Estimates, from a fitted model

# ML-estimated bandgap [electron volts]; ML-estimated melting point [K]; ML-estimated bulk modulus [GPa]; ML-estimated Debye θ [K]; ML-estimated hardness [HV]
EuMn<sub>3</sub>S<sub>4</sub>O<sub>12</sub> = 2.8, 1038, 54, 355, 425
Ba<sub>2</sub>NiO<sub>2</sub>Cl<sub>2</sub> = 2.8, 1395, 56, 257, 306
Rb2MoH4O6 = 4.4, 642, 20.2, 221, 136
Sr<sub>2</sub>SnTe<sub>2</sub>Se<sub>2</sub> = 1.1, 1235, 30.2, 177, 175
La4Ge1.8Si1.2S6O6 = 3.7, 1586, 76, 321, 491
Si<sub>2</sub>Cr<sub>4</sub>P<sub>6</sub>O<sub>25</sub> = 3.6, 1511, 76, 612, 1285
CdSiAg<sub>2</sub>Se<sub>4</sub> = 2.0, 1115, 52, 184, 163
Ho<sub>1.8</sub>Sm<sub>0.2</sub>Zr<sub>2</sub>O<sub>7</sub> (#227) = 4.8, 2498, 171, 512, 1275
BaNaH3Pt = 2.0, 964, 34.2, 238, 279
Cs<sub>2</sub>Sn<sub>3</sub>(SbSe<sub>5</sub>)<sub>2</sub> = 1.6, 853, 18.2, 147, 96
Ti<sub>0.95</sub>Nb<sub>0.05</sub>O<sub>2</sub> = 3.2, 2042, 202, 701, 814
P<sub>0.05</sub>S<sub>0.95</sub>O<sub>2</sub> = 3.1, 331, 11.8, 220, 184
CsSb(VSe<sub>4</sub>)<sub>2</sub> = 1.1, 908, 17.0, 144, 144
NaNdGeS<sub>4</sub> = 3.1, 1236, 34.6, 248, 241
Li<sub>2</sub>In<sub>2</sub>GeO<sub>6</sub> = 4.1, 1586, 100, 435, 664
CsBiTe<sub>2</sub> = 0.54, 1031, 26.2, 145, 80
Na<sub>2</sub>Si<sub>0.4</sub>Sn<sub>0.6</sub>H<sub>6</sub>O<sub>6</sub> = 5.2, 773, 37.4, 415, 119
Ca<sub>6</sub>Ga<sub>2</sub>Sn<sub>3</sub>P<sub>2</sub>O<sub>20</sub> = 4.9, 1897, 125, 487, 777
Ba<sub>0.8</sub>Sr<sub>0.2</sub>Cd<sub>2</sub>P<sub>2</sub> = 1.3, 1326, 54, 271, 334
K<sub>3</sub>As<sub>2</sub>I<sub>9</sub> (#164) = 2.0, 720, 12.8, 122, 51
Mn3CrCl9 = 3.1, 869, 24.7, 225, 152
Na<sub>0.2</sub>K<sub>0.8</sub>FeCl<sub>4</sub> = 2.4, 628, 15.2, 182, 90
Al<sub>2</sub>CuAgSe<sub>4</sub> = 2.6, 1290, 66, 241, 282
ScH<sub>3</sub> = 2.4, 1218, 89, 708, 697